Ti5W3C8 (F222, No. 22) was studied in ML-DFT (r2SCAN), where its ΔEf equals -0.65 eV per atom.
Within ML-DFT (r2SCAN), Sc6In2B (Pmma, No. 51) is found to have a modulus of rigidity of 49 GPa.
Antisite Mn on the Ge sublattice (Mn_Ge) in La3MnGeS7 (P63, No. 173) was studied in ML-r²SCAN with HSE06 band edges (remark: further charges may be stable), where its (0/1−) defect level above the top of the valence band equals 0.72 eV.
bilayer Au2S3O10 was studied in ML-r²SCAN+rVV10 (remark: this method failed a lab check), where its work of separation equals 0.254 J/m².
Within ML-DFT (r2SCAN), BaMg18Ag4Pt3 (P-3m1, No. 164) is found to have an intrinsic resistivity at 300 K of 17.5 uOhm cm.
Within ML-DFT (r2SCAN), the (100) face of bismuth cuprate (Cmce, No. 64) (from the bulk band edges) is found to have an ionization energy of 4.84 eV.
Within ML-DFT (r2SCAN), Bi6TiO8(PO4)2 (C2, No. 5) is found to have an average electron effective mass of 1.40 m0.
Ta3ZrNi2C2 (P3m1, No. 156) was studied in ML-DFT (PBEsol), where its intrinsic resistivity at 300 K equals 66 uOhm cm.
A neutral Cu vacancy in ZrCuSn (Pnma) (Cu-rich) was studied in ML-DFT (r2SCAN), where its E_form equals 0.68 eV.
Within ML-r²SCAN+rVV10 with HSE06 band edges, a substitutional O impurity at the Se site (O_Se) in YAlSe3 (R3m, No. 160) (defect formation energy minimized over growth conditions) (remark: further charges may be stable) is found to have a formation energy with the Fermi level at midgap of 1.08 eV.
Within ML-r²SCAN+rVV10, Y6ScSe8 (Fm-3m, No. 225) is found to have an estimated bandgap energy of 0.00 eV.
SbAuPd (P63mc, No. 186) was studied in ML-hybrid DFT (HSE06), where its estimated bandgap energy equals 0.00 eV.
a film of Ag(111) on orthorhombic perovskite-type CaTiO3(100) was studied in ML-r²SCAN+rVV10 (remark: this method failed a lab check), where its work of separation equals 0.71 J/m².
a film of Pb(111) on K2NiF4-type Sr2TiO4(001) was studied in ML-r²SCAN+rVV10 with HSE06 band edges, where its Ec − EF at the interface equals 0.93 eV.
Li16YTi2Sn16Ge3Pt14 (Amm2, No. 38) was studied in ML-DFT (r2SCAN), where its ΔEf equals -0.66 eV per atom.
Within ML-DFT (r2SCAN), ScZrRu2 (Fm-3m, No. 225) is found to have a modulus of rigidity of 81 GPa.
amorphous Sr31As17Te41S11 was studied in ML-r²SCAN+rVV10 (remark: a learned potential made the glass), where its formation energy E_f equals -0.83 eV per atom.
SrFeSi2O6 (Pbcn, No. 60) was studied in ML-r²SCAN+U, where its ΔEf equals -2.94 eV per atom.
Within ML-DFT (r2SCAN), amorphous La27Cu20P53 (at.%) (remark: a learned potential made the glass; the modulus is about 15% above a fully relaxed glass's) is found to have a Young's modulus of 66 GPa.
Within ML-r²SCAN+D3, amorphous Ge7Si19Te16Se58 (at.%) (remark: a learned potential made the glass) is found to have an estimated electronic band gap ignoring tail states of 1.68 eV.
a tetragonal Sr2TiO4(001)/monoclinic ZnSiO3(110) stack was studied in ML-r²SCAN+rVV10 with HSE06 band edges, where its valence band offset of Sr2TiO4 with respect to ZnSiO3 equals 1.84 eV.
Within ML-r²SCAN+rVV10, tetragonal CaMoO4(001)/cubic BaS(100) (remark: this method failed a lab check) is found to have a work of separation of 0.52 J/m².
amorphous Fe88Ge6B6 (at.%) was studied in ML-DFT (r2SCAN) (remark: a learned potential made the glass), where its formation energy E_f equals 0.09 eV per atom.
K3Ti4Ge4O8F4 (P-3m1) was studied in ML-DFT (r2SCAN), where its ΔEf equals -2.62 eV per atom.